Learned estimates of DFT results for real and hypothetical materials (not simulated directly).

Compound, Space group, Functional, Young's modulus [GPa]
Al2CuLiSe4, "I-4, No. 82", ML-r²SCAN+rVV10, 65
LiS2O9As, "Pmmn, No. 59", ML-r2SCAN, 38
HgPt4Sn, "Cmcm, No. 63", ML-r2SCAN, 124
Fe2CoTe2AsPb2, I4mm, ML-r²SCAN+rVV10, 65
Ba2NaAg2Ge2Au, "P4/mmm, No. 123", ML-r²SCAN+rVV10, 46
W2Pb3C3I3N7, "P3m1, No. 156", ML-r2SCAN, 47
AlPt2Mn2Ge, "P21/m, No. 11", ML-r2SCAN, 109
ScCuSe2, "Pnma, No. 62", ML-r2SCAN, 86
Al3FrF10, "Pmma, No. 51", ML-r2SCAN, 102
Li2SbAsO6, "R3, No. 146", ML-r²SCAN+rVV10, 160
Ga4In8Rb3Se24, "R-3m, No. 166", ML-r²SCAN+U, 27
AlCoMo4W2, "R-3m, No. 166", ML-r2SCAN, 303
Ta3Mg3Te5O4, "R3m, No. 160", ML-r2SCAN, 68
Ag2BaTe2, "I41/amd, No. 141", ML-r²SCAN+rVV10, 25
Pt7Ba3C2, "R-3m, No. 166", ML-r2SCAN, 115
Cu3Hf14Sr7SeS30, "I-4, No. 82", ML-r2SCAN, 84